Estimates for ideal, clean interfaces

P63/mmc TiSe(10-10) on I4/m Ti5Se4(110) was studied in ML-r2SCAN+rVV10, where its work per unit area to separate the interface into two free surfaces equals 1 J/m^2. P63/mmc Zr(10-10) on Im-3m Ta(110) was studied in ML-r2SCAN+rVV10, where its work per unit area to separate the interface into two free surfaces equals 4.2 J/m^2. Within ML-r2SCAN+rVV10, Ta(110) deposited on LaCuO3(10-14) is found to have a work per unit area to separate the interface into two free surfaces of 6.2 J/m^2. Co2FeSi(110) deposited on NdScO3(100) was studied in ML-r2SCAN+rVV10 (remark: this method failed a lab check: work of separation), where its work per unit area to separate the interface into two free surfaces equals 2 J/m^2. Pm-3m YMg(100) on Pm-3m NiAl(110) was studied in ML-r2SCAN+rVV10, where its work per unit area to separate the interface into two free surfaces equals 2.6 J/m^2. Within ML-r2SCAN+rVV10, Hf3AlN(010) deposited on NbIr3(110) is found to have a work per unit area to separate the interface into two free surfaces of 5.6 J/m^2. P3221 SiO2(10-10) on P21 Te2O5(001) was studied in ML-r2SCAN+rVV10, where its work per unit area to separate the interface into two free surfaces equals 3.3 J/m^2. NdAlO3(10-14) deposited on GdAlO3(100) was studied in ML-r2SCAN+rVV10, where its work per unit area to separate the interface into two free surfaces equals 3.3 J/m^2.